Calculated results with some random noise added

At the approximate HSE06 level, the N_O-F_i pair in monoclinic ZrO2 (P21/c) (remark: N_O–F_i(+6) can rearrange into a lower defect; the host may rearrange around N_O–F_i(+6); N_O–F_i(+6) may not be converged; N_O–F_i(+4) can rearrange into a lower defect; the host may rearrange around N_O–F_i(+4); N_O–F_i can rearrange into a lower defect) shows a (+6/+4) level measured from the valence band maximum of 0.15 eV. At the approximate HSE06 level, a nearest-neighbor pair of substitutional lithium on the gallium sublattice and an aluminum atom occupying a gallium site in wurtzite GaN shows a 0/-1 ionization level above the VBM of 0.2 eV. At the approximate HSE06 level, Ti at a Si site paired with a C_i interstitial in 4H-SiC (P63mc) shows a -1/-2 thermodynamic level (from VBM) of 2.78 eV. According to approximate HSE06, Ti on Hf's site next to interstitial H in monoclinic HfO2 has a transition level above valence band (+1/0) of 3.3 eV. At the approximate HSE06 level, a complex of substitutional C on the O sublattice and Ca in place of one Al atom in alpha-Al2O3 (R-3c) (remark: the host may rearrange around C_O–Ca_Al(+2)) shows a +2/+1 charge-state transition energy above the VBM of 2.13 eV. At the approximate HSE06 level, substitutional C on the N sublattice next to the O vacancy in sinoite (Si2N2O) shows a ε(+1/0) − E_V of 2.05 eV. According to approximate HSE06, a complex of the C_Si substitutional defect and the H_i defect at nearest-neighbour separation in Si-I has an energy of the 0/-1 transition above the valence band top of 1.14 eV. According to approximate HSE06, Sn on Zn's site next to interstitial H in wurtzite ZnO (remark: Sn_Zn–H_i(+3) is lower with its parts further apart) has a ε(+3/+1) above the valence band maximum of 1.75 eV. According to approximate HSE06, an empty O lattice site immediately neighbouring Mg occupying one Sc site in bixbyite Sc2O3 (remark: at or just beyond a band edge in HSE06) has a transition level above valence band (-1/-2) of 5.33 eV.